CuGaTe2 (101) (I-42d) / ML-DFT (r2SCAN) / surface energy 0.43 J/m²